A fitted model's guesses for possibly hypothetical materials (not calculations)

Calculations on a triclinic Dy2YInS6(001) slab [P-1, no. 2] with ML-r2SCAN (remark: 4f levels left out) yield a predicted gap at face of 2.02 eV.
Calculations on tetragonal Ba3Ga18SnHg6Pt4 [P4/mmm, no. 123] with ML-r2SCAN yield an interband ε2 (1 eV) of 43.9.